Properties predicted by machine learning for known or invented materials (not calculations):

formula	space group	theory	bulk modulus K [GPa]
Tl6Sn2Sb2O3	Cmcm	ML-r²SCAN+rVV10	29.3
B$_4$PF$_9$	Pnma	ML-DFT-r2SCAN	8.0
NbAlBeMgN$_4$	Cm	ML-DFT-r2SCAN	169
Rh$_2$Ni$_2$O$_5$	P1	ML-r²SCAN+U	196
Be$_2$BO$_3$F	Pbca	ML-DFT-r2SCAN	95
Pd$_3$AgNiAl	I4/mmm	ML-r²SCAN+rVV10	169
NaAgSb$_2$Se$_4$	P2$_1$/c	ML-DFT-r2SCAN	24.7
Fe9Ni10Te6	Pnma	ML-DFT-r2SCAN	75
Ba3Ta15NbVN20	C2/m	ML-DFT-r2SCAN	243
Pd$_4$BiMgLa$_2$	Immm	ML-DFT-r2SCAN	80
Bi$_2$Sr$_6$O$_{11}$	Fmm2	ML-DFT-r2SCAN	90
Sr$_2$Ti$_3$Tl$_{12}$H$_4$C$_{10}$O$_{21}$	R3m	ML-r²SCAN+D4	32.6
Sn$_2$Rh$_3$Ce	P6/mmm	ML-DFT-r2SCAN	140
LaMgNiGe2	P1	ML-DFT-r2SCAN	86
Ti4Ge3Si	P21/m	ML-DFT-r2SCAN	139
AlH5Zn6OBr2	P-1	ML-r²SCAN+rVV10	18.2
LaY2O4	R-3m	ML-DFT-r2SCAN	136
GaZnIrTi	P-1	ML-DFT-r2SCAN	160
TiHoSi	P4/nmm	ML-DFT-r2SCAN	96
In$_3$NaF$_6$	Fm-3m	ML-DFT-r2SCAN	41.3
ZnFeS2	P-4m2	ML-r²SCAN+rVV10	76
Ir$_2$BaBAs	I4mm	ML-DFT-r2SCAN	101
CrNaSb$_4$O$_8$	C2/c	ML-DFT-r2SCAN	37.0
In$_2$Tc$_3$S	Pnma	ML-r²SCAN+rVV10	138
Al$_3$ScY$_3$Ge$_2$	P-62m	ML-DFT-r2SCAN	82
ZrK$_8$O$_6$	R-3	ML-DFT-r2SCAN	33.9
Co$_2$In$_8$Al$_4$Mn	R-3	ML-DFT-r2SCAN	68
Zn$_7$AgY$_2$	P-4m2	ML-DFT-r2SCAN	85
AgAlSe$_2$O$_8$	C2/m	ML-DFT-r2SCAN	50.5
Ca2Sn2Bi3	C2/m	ML-r²SCAN+rVV10	36.7
LiTl3Se2	C2/m	ML-r²SCAN+rVV10	19.5
SnCuCOCl$_4$	P-1	ML-r²SCAN+rVV10	14.0